Estimates for ideal, clean interfaces

a film of LaOF(101) on GaAs(111)B was studied in ML-r2SCAN+rVV10, where its work of separation equals 0.88 J/m².
AgMg(110) on KBr(001) (rock salt structure) was studied in ML-r2SCAN+rVV10 (remark: this method failed a lab check: a work of adhesion's change between two substrates), where its work of separation equals 0.35 J/m².
NiAl(110) on Mg-ended KMgF3(001) (cubic perovskite structure) was studied in ML-r2SCAN+rVV10 (remark: this method failed a lab check: a work of adhesion's change between two substrates), where its work of separation equals 0.6 J/m².
a film of TmMg(100) on SrPd<sub>2</sub>(100) was studied in ML-r2SCAN+rVV10, where its work of separation equals 2.93 J/m².
a film of Zn(0001) on Ti<sub>2</sub>Se(110) was studied in ML-r2SCAN+rVV10, where its work of separation equals 2.34 J/m².
Within ML-r2SCAN+rVV10, a film of Cu<sub>2</sub>SnTe<sub>3</sub>(101) on TiAl<sub>3</sub>(101) is found to have a work of separation of 1.83 J/m².
a film of V<sub>3</sub>B<sub>2</sub>(201) on LaLuO<sub>3</sub>(100) was studied in ML-r2SCAN+rVV10 (remark: this method failed a lab check: work of separation), where its work of separation equals 2.47 J/m².
Within ML-r2SCAN+rVV10, Fm-3m Pb(100) on P63/mmc Mg(10-10) is found to have a work of separation of 1.08 J/m².